Ag(111) on B-ended Mo2B(001) (CuAl2 structure) by ML-r2SCAN+rVV10 (remark: this method failed a lab check) -> interfacial work of separation 2.44 J/m²
Lu5Si3 on 3C-SiC(001) by ML-r2SCAN -> specific interfacial energy 1.92 J/m²
Bi2S5TeZn3 (Cc), V_Zn[0], Zn-rich regime by ML-r2SCAN+rVV10 -> energy of formation 2.69 eV
KLaO3Pd (C2/m), evaluated at temperature T = 300 K by ML-r2SCAN -> isotopically pure lattice thermal conductivity 3.8 W m-1 K-1
Cs2Sb2Zr (Ibam) by ML-r2SCAN+rVV10 -> G 5.8 GPa
Sr4N2Se (Cmcm) by ML-r2SCAN -> electron band mass 0.32 m_0
GeMn2P4Si (I-4), V_Mn, growth conditions giving the lowest defect formation energy by ML-r2SCAN with HSE06 band edges (remark: further charges may be stable) -> defect formation enthalpy with the Fermi energy at midgap 1.75 eV
Al3Sc(111) on BaO(001) (rock salt structure) by ML-r2SCAN+rVV10 (remark: this method failed a lab check) -> interfacial work of separation 0.98 J/m²
melt-quenched amorphous 91.3TeO2-8.7Al2O3 (mol%) by ML-r2SCAN with HSE06's shift (remark: a learned potential made the glass; this method failed a lab check) -> estimated Tauc gap 3.65 eV
B4C4Ge2LaLi2 (Pnnm), Li/C site exchange, charge: 0 by ML-r2SCAN -> energy required to interchange two atoms on nearby lattice sites 3.14 eV
Fm-3m TiC(100) on I41/a BaWO4(001) by ML-r2SCAN+rVV10 with HSE06 band edges (remark: this method failed a lab check) -> E_c − E_F at the interface 2.07 eV
melt-quenched amorphous 74.2SiO2-25.8Sc2O3 (mol%) by an ML model of a learned potential -> volumetric mass density 2.78 g/cm^3
R-3c NdAlO3(01-12) on Pm-3m LaAlO3(110) by ML-r2SCAN+rVV10 with HSE06 band edges (remark: 4f levels left out) -> valence band lineup (NdAlO3 measured from LaAlO3) 0.75 eV
Zr3CuSn3 (P3m1) by ML-r2SCAN -> unscreened plasma frequency 2.39 eV
Ag2GaY5 (R3m) by ML-r2SCAN -> G 22.7 GPa
NaLa2CuAl2Ta2O12 (P42/n), (120) surface by ML-r2SCAN -> surface formation energy 1.36 J/m²